| Crystal | Symmetry | System | Theory | Remark | Result |
|---|---|---|---|---|---|
| Pd7InTi2 | Pc | (10-2)-oriented surface | ML-r2SCAN | - | WF 4.54 eV |
| HfH2 on 3C-SiC(110) | - | - | ML-r2SCAN | - | interface energy per unit area 2.19 J/m² |
| ZnNi2Se2S | Cmc21 | substitutional nitrogen impurity at the sulfur site (N_{S}), under the most favorable growth conditions for the defect | ML-r2SCAN with HSE06 band edges | further charges may be stable | midgap formation energy 2.38 eV |
| In2Ba3O5F2 | I4/mmm | - | ML-r2SCAN | without LO-TO splitting | ω_max(Γ) 667 1/cm |
| Ru(0001)/LiNbO3(11−20) | - | - | ML-r2SCAN+rVV10 with HSE06 band edges | - | n-type barrier height 1.24 eV |
| Zr6Ce3N11 | P-4m2 | neutral nitrogen vacancy (V_{N}), N-rich growth conditions | ML-r2SCAN | - | defect formation energy 2.25 eV |
| MoZnB4 | Pmmn | (011)-oriented surface | ML-r2SCAN | - | γ_surf 2.33 J/m² |
| WSSe monolayer (Se side down) supported on Sn(100) | - | - | ML-r2SCAN+rVV10 | - | unrelaxed W_sep 0.39 J/m² |
| Zr2Ga on ZnO(000-1) | - | - | ML-r2SCAN with HSE06 band edges | this method failed a lab check | n-type barrier height -0.01 eV |
| amorphous N81B16Zr3 oxide | - | - | ML-r2SCAN+rVV10 | a learned potential made the glass | per-atom formation energy -1.29 eV/atom |
| SmMnFe4AsAu3O16 | P-1 | - | ML-r2SCAN+U | 4f levels left out | predicted band-gap energy 0.62 eV |
| ordered Hf1.2Zr1.8WN6 | P-3 | - | ML-r2SCAN | - | predicted band-gap energy 1.29 eV |
| Al2CuTmO8 | I-4 | - | ML-HSE06 | 4f levels left out | predicted band-gap energy 1.86 eV |
| FeTa3 | P4/mmm | - | ML-r2SCAN | - | ω_p 5.08 eV |
| CsNO2 | P42/ncm | (001)-oriented surface, from the bulk band edges | ML-HSE06 | - | IP 5.46 eV |
| BiSnLa4N | Cmcm | - | ML-r2SCAN+rVV10 | - | modulus of rigidity 29.5 GPa |
| Hf0.69Lu0.31O1.845 glass | - | - | ML-r2SCAN with HSE06's shift | a learned potential made the glass; this method failed a lab check | predicted E_Tauc 5.49 eV |
| Ag5TlSe3 | Pmma | - | ML-r2SCAN | - | ΔH_f -0.20 eV/atom |
| ordered BaTe0.2S0.8 | R-3m | - | ML-r2SCAN+rVV10 | - | directionally averaged lattice thermal conductivity κ_l at 300 K for a monoisotopic composition (Peierls–Boltzmann equation, r2SCAN) 3.3 W/m-K |
| Fe7Ge | C2/m | (22-1)-oriented surface | ML-r2SCAN+rVV10 | - | WF 4.80 eV |
| Y2AgCsS4 | P2/m | (10-2)-oriented surface | ML-r2SCAN+rVV10 | - | γ_surf 0.56 J/m² |
| Y0.45Ga0.4Si0.15O1.575 glass | - | - | ML-r2SCAN+rVV10 | a learned potential made the glass | per-atom formation energy -3.02 eV/atom |
| GaAl3Sb2As2 | P-4m2 | interstitial Cu | an ML model of the study of a defect (r2SCAN+rVV10, against HSE06's band edges) | further charges may be stable | E_f(defect) at E_F = (E_V + E_C)/2 for the most favorable chemical potentials 1.44 eV |
| NbLa2O4 | R-3m | - | ML-r2SCAN | - | ΔH_f -3.18 eV/atom |